Machine-learning estimates, not calculations

Crystal  Method  Remark  Work of separation [J/m²]
orthorhombic SrZnO₂(001) covered by cubic CoAl(111)  estimated r²SCAN+rVV10  this method failed a lab check: work of separation  1.9